As2Fr2HfS6 (P-3m1, #164) / ML-r2SCAN with spin–orbit coupling / energy separation of the spin-split valence bands: 0.0 meV